crystal & space group & case & method & remark & (+1/0) CTL above the VBM [eV] \\
\hline
ScOCl & Pmmn & F on O's site & ML-r2SCAN+rVV10 with HSE06 band edges & further charges may be stable & 5.03 \\
NaErO2 & C2/c & Mg on Er's site & ML-r2SCAN with HSE06 band edges & further charges may be stable; 4f levels left out & 0.68 \\
tetragonal MgBaGe$_{2}$P$_{4}$ & I$\bar{4}$ & vacant P site & ML-DFT-HSE06 & further charges may be stable & 0.62 \\
trigonal ordered CaSe$_{0.5}$S$_{1.5}$ & P3m1 & H interstitial defect & ML-r2SCAN+rVV10 with HSE06 band edges & further charges may be stable & 0.92 \\
tetragonal BeCN$_{2}$ & I$\bar{4}$m2 & Fe dopant on a Be site & ML-DFT-HSE06 & further charges may be stable & 0.80 \\
La2Se3 & Fddd & interstitial La & ML-r2SCAN+rVV10 with HSE06 band edges & further charges may be stable & 2.32 \\
monoclinic CoAs$_{2}$ & - & Se dopant on an As site & ML-DFT-HSE06 & further charges may be stable & 0.39 \\
Ca3TeO6 & P21/c & Li on Ca's site & ML-DFT-HSE06 & further charges may be stable & 0.52 \\
rhombohedral sodium lithium mercury phosphide (NaLi$_{3}$HgP$_{2}$) & R3m & interstitial Hg & ML-r2SCAN+rVV10 with HSE06 band edges & further charges may be stable & 0.80 \\
monoclinic AgPO$_{3}$ & Cm & interstitial P & ML-DFT-HSE06 & further charges may be stable & 2.21 \\
cubic calcium selenide (CaSe) & Fm$\bar{3}$m & Sm dopant on a Ca site & ML-DFT-HSE06 & further charges may be stable; 4f levels left out & 2.93 \\
Y2Mo3O12 & Pbcn & Br on O's site & ML-r2SCAN with HSE06 band edges & further charges may be stable & 3.93 \\
monoclinic lanthanum tungsten nitride (LaWN$_{3}$) & P2$_{1}$/m & W-on-La antisite defect & ML-DFT-HSE06 & further charges may be stable & 2.06 \\
rhombohedral lithium tantalum oxide (Li$_{7}$TaO$_{6}$) & R3 & Mg dopant on a Li site & ML-r2SCAN with HSE06 band edges & further charges may be stable & 5.00 \\
orthorhombic barium germanide (Ba$_{2}$Ge) & Pnma & N dopant on a Ge site & ML-r2SCAN with HSE06 band edges & further charges may be stable & 0.27 \\
monoclinic lutetium titanium oxide (LuTiO$_{4}$) & P2/c & Ti-on-Lu antisite defect & ML-DD-RSH-CAM & further charges may be stable & 2.91 \\